Machine-learning estimates, not calculations

Task: estimate the estimated r²SCAN+rVV10 result for WS2(0001) (P6_3/mmc) with a K2MgH4(001) (I4/mmm) overlayer.
Answer: work per unit area to separate the interface into two free surfaces 0.3 J/m^2